Wherever a method is named below, the value is a machine-learned estimate of what it would give, not a calculation or measurement. Some random noise has been added.

The surrogate DFT-HSE06 functional places the binding energy Eb for neutral pair from neutral constituents (energy cost of separating the pair) for the vacancy–fluorine complex (V_Hf–F_i) in HfZrO4 (Pc, no. 7, ordered alloy structure) at 2.0 eV.
Q: What is the surrogate DFT-HSE06 pairing energy (isolated defects minus complex) for neutral defects for the (Mo<sub>i</sub> + Cd<sub>Ga</sub>) complex in CuAu-type GaInAs<sub>2</sub> (alloy in an ordered configuration)? A: 1.4 eV.
[surrogate r²SCAN+rVV10] The relaxed separation work (lower of the values for leaving the impurity on the film or on the substrate) for Pd(001) on TiO2(110) (rutile structure) with 2.6e14 boron atoms per square centimetre trapped beneath the film (remark: this method failed a lab check: a work of adhesion's change between two substrates) is 1.18 J m⁻².
The relaxed film-substrate work of separation that surrogate r²SCAN+rVV10 assigns to the interface between AgMg(110) and CoSi2(111) (fluorite structure) containing boron at a dose of 1.1e15 cm^-2 (remark: this method has passed no lab check, and failed one on pairs that react) is about 2.29 J m⁻².
In the case of a pair made of a Fe-for-Zn substitution and interstitial F in ZnO, the binding energy (positive if they attract) (between neutral defects) from surrogate DFT-HSE06 is 3.4 eV.
Property: separation energy per unit area (after relaxation, impurity kept on the side that minimizes the energy); system: the Ti(0001)/Bi2O3(-101) (bismite structure) interface with magnesium at an areal density of 5.0 nm^-2 (remark: this method failed a lab check: a work of adhesion's change between two substrates); surrogate r²SCAN+rVV10 value: 4.6 J m⁻².
For the interfacial work of separation (both surfaces relaxed, impurity retained by the one that binds it more strongly) for CuPd(110)/La2SiO5(-101) (X1 oxyorthosilicate structure) with 11.0 oxygen atoms per square nanometre between film and substrate (remark: not checked against measurements), the surrogate DFT-r2SCAN value is 0.7 J m⁻².
According to surrogate DFT-r2SCAN, the interfacial segregation energy (energy at the preferred interface site, taking the semiconductor interior as zero) for the Hf_i defect at the plane of contact between Ir2Si and Si(110) (remark: an idealized interface) equals -3.47 eV.
Modelling arsenic occupying one Si site at the SiGe(110) face beneath a layer of V3Ge (remark: an idealized interface) with surrogate DFT-r2SCAN, one finds that the best-site segregation energy is about -1.4 eV.
For the relaxed adhesion energy (work per area to split the interface, minimized over which surface keeps the impurity) of Na(110) bonded to B-terminated ZrB2(0001) (aluminium diboride structure) with an amount of oxygen equivalent to 1.50 ML in between (remark: not checked against measurements), surrogate DFT-r2SCAN yields 1.7 J m⁻².
The work of separation (relaxed, with the impurity staying on whichever surface gives the lower energy) for Os(0001)/Ga2O3(100) (β-gallia structure) with hydrogen at an areal density of 11.4 nm^-2 between film and substrate (remark: not checked against measurements), according to surrogate DFT-r2SCAN, is 0.12 J m⁻².
Question: For H on C's site next to interstitial Cu in C (Fd-3m), what is the binding energy of the complex (positive = bound) for neutral defects in surrogate DFT-HSE06? Answer: 10.54 eV.
When the defect in diamond cubic elemental silicon (Fd-3m) made by adding an interstitial chromium atom to a single Se3V defect is treated with surrogate DFT-HSE06, the neutral-interstitial binding energy is 1.0 eV.
Checked the surrogate DFT-r2SCAN dopant segregation energy (best interface site relative to the semiconductor interior, negative if the interface is preferred) for antimony occupying one Si site at the interface of Ti2Ga3 (relaxed from COD 1522704) on Si(111) (remark: an idealized interface) and got -0.8 eV.
What does surrogate DFT-r2SCAN give for the interface segregation energy (referenced to the dopant inside the semiconductor, negative if the best interface site attracts it) of the germanium-on-Si substitution placed at the Re-on-Si(111) interface (remark: an idealized interface)? -0.3 eV.
